Estimated by a model fitted to DFT

| Formula | Method | Work of interfacial separation [J/m2] |
|---|---|---|
| titanium digermanide (111) covered by Mo₃B₂(100) | ML-predicted r2SCAN+rVV10 | 3.72 |
| Zr₅Te₄(100) covered by Ir₄Si₅(001) | ML-predicted r2SCAN+rVV10 | 1.36 |